These calculated values have been blurred a little, so none is exact.

[approximate r2SCAN with HSE06 band edges] The hole barrier for ScPd3 on Si(111) (remark: this method failed its lab check) is about 0.66 eV.
We report the approximate r2SCAN transition level above valence band (+2/0) for a nearest-neighbor N_O–Y_La pair in A-lanthanum oxide (remark: the host may rearrange around N_O–Y_La(+2)) as 1.32 eV.
The approximate HSE06 data give the transition level above valence band (+2/+1) for a nearest-neighbor Ge_C–O_C pair in cubic diamond (carbon) as about 0.4 eV.
Checked the approximate r2SCAN binding energy (positive if they attract) (Ca_Zr(-2) + Si_Zr(-1) → Ca_Zr–Si_Zr(-3)) for a nearest-neighbor Ca_Zr–Si_Zr pair in monoclinic zirconia (remark: some electrons of Ca_Zr–Si_Zr(-3) may be the host's own) and got -0.11 eV.
Evaluating the binding energy (positive if they attract) (C_O(+1) + Mg_Hf(-2) → C_O–Mg_Hf(-1)) for C on O's site next to Mg on Hf's site in HfZrO4 (Pc, an ordered alloy) with approximate PBE0 gives 1.10 eV.
Result for a nearest-neighbor Be_Si–P_Si pair in 4H-silicon carbide, approximate r2SCAN level, lowest energy found relative to the nearest pair (charge -1, 4.36 Å apart): 0.3 eV.
Turning to P6/mmm yttrium disilicide (10-11) grown on Pnma lanthanum ferrite (100) (remark: this method failed a lab check: work of separation), the approximate r2SCAN+rVV10 work of separation amounts to about 2.22 J/m².
With the approximate HSE06 + spin-orbit coupling functional, the hole barrier from the first layer into the second for In0.0625Ga0.9375As0.6875Sb0.3125/Hg0.5Zn0.5Se on InP(110) works out to about 0.73 eV.
For the lowest energy found relative to the nearest pair (charge +2, 4.54 Å apart) of Al on Ga's site next to F on N's site in wurtzite GaN (P63mc), approximate r2SCAN yields 0.05 eV.
For a nearest-neighbor C_Si–Cu_i pair in alpha-quartz silica (P3221) (remark: the host may rearrange around C_Si–Cu_i(-1); C_Si–Cu_i(-2) can rearrange into a lower defect; the host may rearrange around C_Si–Cu_i(-2); some electrons of C_Si–Cu_i(-2) may be the host's own; C_Si–Cu_i can rearrange into a lower defect), the transition level above valence band (-1/-2) at the approximate PBE0 level of theory is about 7.74 eV.
Question: For a nearest-neighbor Mg_Al–Sr_La pair in rhombohedral lanthanum aluminate, what is the transition level below conduction band (0/-2) in approximate HSE06? Answer: 5.0 eV.
The lowest energy found relative to the nearest pair (charge 0, 4.83 Å apart) that approximate r2SCAN assigns to a nearest-neighbor N_O–Nb_Sn pair in rutile tin dioxide is about 0.8 eV.
Here the transition level above valence band (0/-1) for B on Si's site next to Ge on Si's site in α-quartz SiO2 (P3221) is given by approximate r2SCAN as 0.48 eV.
The hole barrier from the first layer into the second for a gallium antimonide/In0.75Al0.25As0.75Sb0.25 heterostructure (substrate: GaSb(001)), according to approximate HSE06 + spin-orbit coupling, is 0.63 eV.
For In0.125Ga0.875As/AlAs0.875Sb0.125 on InP(001), approximate HSE06 + spin-orbit coupling gives the hole barrier from the first layer into the second as 0.43 eV.
The approximate r2SCAN with HSE06 band edges number for the electron barrier of Y on ZnO(10-10) (remark: this method failed its lab check) is about 0.01 eV.
Applied to a crystalline NbTaN2 electrode on amorphous hafnium oxide, with 2 interfacial O atoms per nm² (remark: a learned potential made the glass), approximate r2SCAN gives the unrelaxed work of separation as about 3.66 J/m².
